Learned estimates of DFT results for materials that may not exist (not first-principles results).

When tetragonal Ta₇ZnPt₄W₄ intermetallic (P4/mmm) is calculated with ML-r2SCAN, the interband ε2 at 5 eV is 14.
When In4Pt3Bi8 (P-3m1) is calculated with ML-r2SCAN+rVV10, the interband ε2 at 5 eV is 5.3.